Estimates for ideal, clean interfaces

Task: estimate the surrogate r2SCAN+rVV10 result for Fm-3m LaS(100) on P4/mmm MnPd(001).
Answer: work of separation 2 J/m2

Q: What does surrogate r2SCAN+rVV10 give for Ga(010) on Ta-ended Ta2AlC(0001) (211 MAX structure) (remark: this method has passed no lab check, and failed one on pairs that react)?
A: The work of separation is 3.82 J/m2.